{"formula": "amorphous Ga₀.₆Mg₀.₂₆Al₀.₁₄O₀.₈₃N₀.₃₆", "xc": "ML-r²SCAN", "remark": "a learned potential made the glass", "E_form [eV per atom]": -1.96}
{"formula": "Ba₀.₅Sr₀.₅TiO₃–K₀.₅Ag₀.₅SbO₃ heterointerface, strained to NaNbO₃ (001)", "xc": "an ML model of a dielectric-dependent hybrid with spin–orbit coupling", "remark": "this method failed a lab check", "VBO (Ba₀.₅Sr₀.₅TiO₃ − K₀.₅Ag₀.₅SbO₃) [eV]": -0.17}
{"formula": "orthorhombic PtGe₂(110) on top of hexagonal BN(0001)", "xc": "ML-r2SCAN+rVV10 with HSE06 band edges", "remark": "this method failed a lab check", "n-type barrier height [eV]": 3.00}
{"formula": "amorphous Al₂O₃-Y₂O₃-GeO₂-SiO₂ (molar ratio 63.1:17.1:10.8:9)", "xc": "ML-r2SCAN with HSE06's shift", "remark": "a learned potential made the glass; this method failed a lab check", "predicted optical band gap (Tauc) [eV]": 5.53}
{"formula": "CoGaIr₆", "sg": "R-3m, rhombohedral", "xc": "ML-r²SCAN", "ħω_p [eV]": 4.34}
{"formula": "BiCoTe", "sg": "P213", "case": "(100) surface", "xc": "ML-r2SCAN+rVV10", "ionization energy [eV]": 4.63}
{"formula": "SrSn₀.₂₅Ti₀.₇₅O₃–Ba₀.₅Sr₀.₅TiO₃ heterointerface, strained to BaZr₀.₇₅Sn₀.₂₅O₃ (001)", "xc": "an ML model of a dielectric-dependent hybrid with spin–orbit coupling", "remark": "this method failed a lab check", "VBO (SrSn₀.₂₅Ti₀.₇₅O₃ − Ba₀.₅Sr₀.₅TiO₃) [eV]": -0.18}
{"formula": "La₂NbO₆V", "sg": "P2₁/c, monoclinic", "xc": "ML-r2SCANh", "optical dielectric constant": 6.22}
{"formula": "cubic LaB₆(111)/hexagonal Ru(10-10) junction, coincidence cell 3", "xc": "ML-r2SCAN+rVV10", "remark": "this method failed a lab check", "ideal work of separation [J/m²]": 3.52}
{"formula": "CH6ClN2NaO2", "sg": "Pmn21", "case": "at 300 K", "xc": "ML-r²SCAN", "isotopically pure lattice thermal conductivity [W/(m·K)]": 1.59}
{"formula": "amorphous Si51Al49 oxynitride with 25% N", "xc": "ML-r2SCAN+rVV10", "remark": "a learned potential made the glass", "E_form [eV per atom]": -2.54}
{"formula": "InGaAs (In content 31.25%)–In₀.₁₂₅Ga₀.₈₇₅As₀.₆₈₇₅Sb₀.₃₁₂₅ heterointerface, strained to In₀.₂₅Al₀.₇₅As (001)", "xc": "ML-HSE06 with spin–orbit coupling", "remark": "this method failed a lab check", "CBO (In₀.₁₂₅Ga₀.₈₇₅As₀.₆₈₇₅Sb₀.₃₁₂₅ − In₀.₃₁₂₅Ga₀.₆₈₇₅As) [eV]": 0.24}
{"formula": "As₂Ca₃Ni₆P₄", "sg": "Immm, orthorhombic", "case": "(130) surface plane", "xc": "ML-BEEF-vdW, on RPBE's structures", "E_ads(C) from BEEF-vdW [eV]": 2.99}
{"formula": "MgCdTe2", "sg": "P3m1", "case": "N on Te's site", "xc": "ML-r2SCAN+rVV10 with HSE06 band edges", "remark": "further charges may be stable", "(0/-) acceptor level above the valence band [eV]": 0.17}
{"formula": "Ba2Ag(AsO4)2", "sg": "C2/m", "xc": "ML-r²SCAN", "remark": "without LO-TO splitting", "highest Γ-point phonon frequency [cm-1]": 865}
{"formula": "HoI₆K₃", "sg": "P2₁/c, monoclinic", "case": "(10-1) surface plane, from the bulk band edges", "xc": "ML-r2SCAN+rVV10", "remark": "4f levels left out", "ionization energy [eV]": 6.33}
{"formula": "AlIn₂Sb₃", "sg": "I-4m2, tetragonal", "xc": "ML-r2SCAN and r2SCAN+rVV10", "static ε_r": 14.7}
{"formula": "AlSc₂Y₃", "sg": "P6₃/mmc, hexagonal", "xc": "ML-r²SCAN", "predicted band gap [eV]": 0.00}
{"formula": "Au₅Cu₉PPdPt₆", "sg": "P-42m, tetragonal", "xc": "ML-r²SCAN", "heat of formation [eV per atom]": -0.13}
{"formula": "orthorhombic cobalt monophosphide", "xc": "ML-r²SCAN", "remark": "without LO-TO splitting", "highest Γ-point phonon frequency [cm-1]": 446}
{"formula": "As₅AuBa₈", "sg": "I-4, tetragonal", "xc": "ML-HSE", "predicted band gap [eV]": 1.44}
{"formula": "Dy₃Ta", "sg": "P3m1, trigonal", "xc": "ML-r²SCAN", "heat of formation [eV per atom]": 0.13}
{"formula": "Sc2W3Se4S13", "sg": "P63/m", "case": "interstitial Se, in the growth that favours it most", "xc": "ML-r2SCAN+rVV10 with HSE06 band edges", "remark": "further charges may be stable", "defect formation energy with E_F halfway between the VBM and CBM [eV]": 1.05}
{"formula": "Ta3Ti on amorphous ZrO2", "xc": "ML-r²SCAN", "remark": "a learned potential made the glass; this method failed a lab check", "effective work function [eV]": 3.87}